a-Ge0.31Te0.62Se0.07 by ML-r²SCAN+rVV10 (remark: a learned potential made the glass) => mass density (ρ) 5.3 g/cc
amorphous Hf oxynitride with 19% N by ML-r²SCAN+rVV10 (remark: a learned potential made the glass) => mass density (ρ) 9.8 g/cc
amorphous Al42Hf20Si20La18 oxynitride with 24% N by ML-r²SCAN+rVV10 (remark: a learned potential made the glass) => mass density (ρ) 5.2 g/cc
amorphous As53Sn32Y15 oxide by ML-r²SCAN+rVV10 (remark: a learned potential made the glass) => mass density (ρ) 5.1 g/cc